Learned estimates of DFT results for known or invented materials (not calculations):

## S2H4CuN8O2 (P-1), (10-1) surface, from the bulk band edges
ML-HSE results
IP: 7.77 eV

## Ni3Bi in contact with amorphous SiO2
ML-r²SCAN results
remark: a learned potential made the glass
unrelaxed W_sep: 0.04 J m-2